Machine-learning estimates, not calculations

estimated r2SCAN+rVV10 gives hexagonal C (0001) on top of PtSe2 (0001) a W_sep of 0.34 J/m^2.
estimated r2SCAN+rVV10 predicts that Sr3BiN (110) on top of Lu2O3 (110) has a W_sep of 1.17 J/m^2.
estimated r2SCAN+rVV10 gives Pnma PbCl2(100) on R-3m SrNiF6(11-20) a W_sep of 0.39 J/m^2.
estimated r2SCAN+rVV10 gives BaMg2As2 (0001) on top of TiO2 (112) (I41/amd) a W_sep of 0.78 J/m^2.
estimated r2SCAN+rVV10 gives Pd7Se2 (001) on top of ScPt (111) a W_sep of 3.66 J/m^2.
estimated r2SCAN+rVV10 gives TaGe2 (0001) on top of Nb4AlC3 (0001) a W_sep of 4.34 J/m^2.
estimated r2SCAN+rVV10 predicts that AuSn4 (010) on top of TaC (100) has a W_sep of 1.36 J/m^2.
estimated r2SCAN+rVV10 gives F-43m ZnSe(100) on Cmcm InVO4(011) a W_sep of 1.08 J/m^2.
estimated r2SCAN+rVV10 predicts that TiAl3 (001) on top of RbI (110) (remark: this method failed a lab check: work of separation) has a W_sep of 0.47 J/m^2.
estimated r2SCAN+rVV10 predicts that Be (10-11) on top of Co2MnGe (100) has a W_sep of 4.43 J/m^2.
estimated r2SCAN+rVV10 predicts that Zr2Si (101) on top of Ru5Si3 (010) has a W_sep of 4.32 J/m^2.
estimated r2SCAN+rVV10 gives zircon-structured YPO4 (100) with a La (001) overlayer (remark: this method failed a lab check: a work of adhesion's change between two substrates) a W_sep of 1.13 J/m^2.
estimated r2SCAN+rVV10 gives Fd-3m TiW(100) [bcc (100)] on P42/mnm IrO2(100) a W_sep of 5.62 J/m^2.
estimated r2SCAN+rVV10 gives PtP2 (110) on top of Bi2S3 (100) a W_sep of 0.69 J/m^2.
estimated r2SCAN+rVV10 predicts that Ag3Sn (001) on top of VP (10-10) has a W_sep of 1.51 J/m^2.
estimated r2SCAN+rVV10 gives Cs2HgO2 (110) on top of tetragonal HfO2 (101) a W_sep of 0.88 J/m^2.
estimated r2SCAN+rVV10 predicts that LaMg3 (111) on top of BaSi2O5 (100) (remark: this method failed a lab check: work of separation) has a W_sep of 0.93 J/m^2.
estimated r2SCAN+rVV10 gives Th (111) on top of PdTe (0001) a W_sep of 3.36 J/m^2.
estimated r2SCAN+rVV10 predicts that TiO2 (110) (brookite type) with a Ru (0001) overlayer (remark: this method failed a lab check: a work of adhesion's change between two substrates) has a W_sep of 1.43 J/m^2.
estimated r2SCAN+rVV10 predicts that NbIr (101) on top of V3Sb (110) has a W_sep of 4.99 J/m^2.
estimated r2SCAN+rVV10 predicts that YRh2 (110) on top of AlSb (110) (remark: this method failed a lab check: work of separation) has a W_sep of 2.62 J/m^2.
estimated r2SCAN+rVV10 gives Fm-3m YB12(100) on Fm-3m Cu(111) a W_sep of 2.98 J/m^2.
estimated r2SCAN+rVV10 predicts that HfO2 (001) (baddeleyite type) with a Mo (110) overlayer (remark: this method failed a lab check: a work of adhesion's change between two substrates) has a W_sep of 2.14 J/m^2.
estimated r2SCAN+rVV10 gives PdHg (101) on top of ZrSiSe (001) a W_sep of 0.73 J/m^2.